ML estimates for known or invented materials.

Li2ZnSiO4 (lithium zinc silicate) (space group Pmn21) by ML-HSE06 => ε∞ 2.78
OsAs2 (space group Pnnm) by ML-r²SCAN => ε∞ 18.0
low albite (NaAlSi3O8) by ML-r²SCAN => ε∞ 2.31
Zn2In2Se5 (space group P-3m1) by ML-r²SCAN => optical dielectric constant calculated with r2SCAN 7.51
K2HgCdF6 (space group P21/c) by ML-HSE06 => ε∞ 2.32
ZnPt(CN)4 (zinc tetracyanoplatinate) (space group P42/mcm) by ML-r²SCAN => ε∞ 2.57
Hg2CdSeS2 (space group Imm2) by ML-r2SCAN and r2SCAN+rVV10 => ε∞ 9.4
Mg2SrO3 (space group P-3m1) by ML-r²SCAN => ε∞ 3.35
Sr2TiNi3Pb2O11 (space group P-1) by ML-r2SCAN+U and HSE06 => ε∞ 4.57
Ca2V2POsAuO12 (space group P-1) by ML-HSE06 => ε∞ 4.32
Sb2B4O8(C2O4) (space group P1) by ML-r2SCAN+rVV10 and HSE06 => ε∞ 3.15
Pb2Mn3O8 (space group C2/m) by ML-r2SCANh => ε∞ 5.99
ordered Mg0.5Cd0.5O (space group I-42d) by ML-r2SCAN and r2SCAN+rVV10 => ε∞ 3.83
CsInSb4 (space group Fdd2) by ML-HSEsol => ε∞ 11.0
La4Co2Pd2Se9O3 (space group P21) by ML-r2SCAN+U and HSE06 => ε∞ 8.8
Ag3TlF6 (space group R3) by ML-r²SCAN => optical dielectric constant calculated with r2SCAN 3.75